Estimated by a model fitted to DFT

monoclinic hafnium(IV) oxide, Y–O complex (Y_Hf–Oᵢ) | surrogate HSE06 | binding energy (isolated defects minus complex) for Y_Hf[−] + Oᵢ[2−] → (Y_Hf-Oᵢ)[3−] -0.07 eV
low quartz (silicon(IV) oxide), C–Li complex (C_O–Liᵢ) | estimated HSE06 | binding energy (isolated defects minus complex) for EF = Ev + Eg/2 0.57 eV